Estimates from a network trained on simulations for known or invented materials (not simulated directly):

RhSi₂O(TaO₄)₃ (P321) / ML-r2SCAN shifted to the HSE06 gap / refractive index at 589 nm (across c) 2.07